{"formula": "YLa2Pt9", "sg": "P4/mmm", "xc": "ML-r2SCAN meta-GGA", "shear modulus [GPa]": 61}